Machine-learning estimates, not calculations

When Pnma Cr3C2(001) on P4/nmm NdOCl(001) is calculated with ML-predicted r2SCAN+rVV10 (remark: this method failed a lab check: work of separation), the work of separation per unit area is 0.85 J/m².
We ran ML-predicted r2SCAN+rVV10 on FeB-structured TiB(210) with a Pt3Sn(111) overlayer (remark: this method has passed no lab check, and failed one on pairs that react) and found that its interface separation energy is 3.99 J/m².
We ran ML-predicted r2SCAN+rVV10 on Y2SiO5(10-1) on an AgScO2(01-12) substrate and found that its work of separation per unit area is 1.14 J/m².
We ran ML-predicted r2SCAN+rVV10 on Pnma Ni2Si(101) on Cmce Ga(100) and found that its work of separation per unit area is 2.72 J/m².
We ran ML-predicted r2SCAN+rVV10 on Pd(111) on a Ta4N5(100) substrate and found that its work of separation per unit area is 3.39 J/m².
We ran ML-predicted r2SCAN+rVV10 on Ag3Sn(100) on a CuSe2(010) substrate and found that its work of separation per unit area is 0.86 J/m².
When CuAu(101) on a tetragonal GeO2(110) substrate is calculated with ML-predicted r2SCAN+rVV10 (remark: this method failed a lab check: work of separation), the work of separation per unit area is 0.92 J/m².
We ran ML-predicted r2SCAN+rVV10 on Fm-3m HfN(100) on P-3m1 Ag2F(10-10) and found that its work of separation per unit area is 2.63 J/m².
We ran ML-predicted r2SCAN+rVV10 on P42/ncm AuI(001) on R-3m Sb2Te2Se(0001) and found that its work of separation per unit area is 0.22 J/m².
When ScAl3(100) on an InP(100) substrate is calculated with ML-predicted r2SCAN+rVV10 (remark: this method failed a lab check: work of separation), the work of separation per unit area is 2.2 J/m².
We ran ML-predicted r2SCAN+rVV10 on rhombohedral CuAlO2(01-12) on a Ge(110) substrate and found that its work of separation per unit area is 0.69 J/m².
We ran ML-predicted r2SCAN+rVV10 on TiB2(10-12) on a Cu2SnTe3(010) substrate and found that its work of separation per unit area is 2.37 J/m².
When YN(100) on a FeAs2(001) substrate is calculated with ML-predicted r2SCAN+rVV10, the work of separation per unit area is 1.31 J/m².
We ran ML-predicted r2SCAN+rVV10 on LaBi(100) on a MgSc2S4(100) substrate (remark: this method failed a lab check: work of separation) and found that its work of separation per unit area is 0.7 J/m².
When Fm-3m Al(100) on I-42d CdSnP2(100) is calculated with ML-predicted r2SCAN+rVV10 (remark: this method failed a lab check: work of separation), the work of separation per unit area is 1.23 J/m².
We ran ML-predicted r2SCAN+rVV10 on NbRu(101) on a β-MoTe2(001) substrate and found that its work of separation per unit area is 1.76 J/m².
We ran ML-predicted r2SCAN+rVV10 on Fm-3m HoS(100) on I-4 ZnAl2Te4(100) (remark: this method failed a lab check: work of separation) and found that its work of separation per unit area is 0.46 J/m².
When YAg(100) on a Gd2BiO2(103) substrate is calculated with ML-predicted r2SCAN+rVV10, the work of separation per unit area is 2.43 J/m².
We ran ML-predicted r2SCAN+rVV10 on Ta-ended 211 MAX-structured Ta2AlC(0001) with a Ce(111) overlayer (remark: this method has passed no lab check, and failed one on pairs that react) and found that its interface separation energy is 3.59 J/m².
We ran ML-predicted r2SCAN+rVV10 on O-ended delafossite-structured PtCoO2(0001) with a Pt3Sn(111) overlayer (remark: this method has passed no lab check, and failed one on pairs that react) and found that its interface separation energy is 2.72 J/m².
We ran ML-predicted r2SCAN+rVV10 on SrHg(111) on a Sb2Te3(0001) substrate (remark: this method failed a lab check: work of separation) and found that its work of separation per unit area is 0.97 J/m².
When Cu3Al(001) on a Cr(100) substrate is calculated with ML-predicted r2SCAN+rVV10, the work of separation per unit area is 3.03 J/m².
When Au(100) on a CoGe2(110) substrate is calculated with ML-predicted r2SCAN+rVV10, the work of separation per unit area is 2.72 J/m².
When Pd3Sn(111) on a LiPb(11-20) substrate is calculated with ML-predicted r2SCAN+rVV10, the work of separation per unit area is 1.81 J/m².